Neural-network predictions for known or invented materials (not first-principles results):

## ordered Na1.5Li0.5O (space group Ibam), Li_{Na}, at the allowed chemical potentials that minimize its formation energy
ML-r2SCAN with HSE06 band edges results
remark: further charges may be stable
formation energy with the Fermi level at midgap: 0.12 eV